Machine-learning estimates, not calculations

| Compound | Functional | Remark | Result |
|---|---|---|---|
| hafnium diboride (0001) [P6/mmm] on a SiC₂N₄(111) [Pn3̄m] substrate | surrogate r2SCAN+rVV10 | this method failed a lab check: work of separation | work of separation per unit area 2.44 J/m2 |
| strontium orthotitanate (001) [I4/mmm] on an AlGaAs₂(112) [P4̄m2] [zincblende (110)] substrate | surrogate r2SCAN+rVV10 | - | work of separation per unit area 0.78 J/m2 |
| carbon(111) [Fd3̄m] on an indium phosphide (100) [F4̄3m] substrate | surrogate r2SCAN+rVV10 | - | work of separation per unit area 2.57 J/m2 |
| P-3m1 CaMg2N2(0001) on Fm-3m Na2Se(111) | surrogate r2SCAN+rVV10 | - | work of separation per unit area 0.37 J/m2 |
| ZrRu(111) [Pm3̄m] on a TaIr₃(111) [Pm3̄m] substrate | surrogate r2SCAN+rVV10 | - | work of separation per unit area 4.61 J/m2 |
| R-3 Y6WO12(10-11) on Immm Rb2PtS2(011) | surrogate r2SCAN+rVV10 | - | work of separation per unit area 1.04 J/m2 |
| niobium monoboride (001) [Cmcm] on a Hf₃AlN(001) [Cmcm] substrate | surrogate r2SCAN+rVV10 | - | work of separation per unit area 3.87 J/m2 |
| Ru₂Si(001) [Pnma] on an AlInN₂(010) [Pmc2₁] [wurtzite (10-10)] substrate | surrogate r2SCAN+rVV10 | this method failed a lab check: work of separation | work of separation per unit area 2.52 J/m2 |
| Pm-3m TbMg(100) on I-42m Cu2ZnGeS4(110) | surrogate r2SCAN+rVV10 | this method failed a lab check: work of separation | work of separation per unit area 3.29 J/m2 |
| Fm-3m Pd(110) on Fm-3m Rh(111) | surrogate r2SCAN+rVV10 | - | work of separation per unit area 3.66 J/m2 |
| silver(001) bonded to MnP-structured nickel germanide (210) | surrogate r2SCAN+rVV10 | this method has passed no lab check, and failed one on pairs that react | interface separation energy 1.88 J/m2 |
| silver(100) [Fm3̄m] on a ditungsten carbide (010) [Pbcn] substrate | surrogate r2SCAN+rVV10 | - | work of separation per unit area 2.74 J/m2 |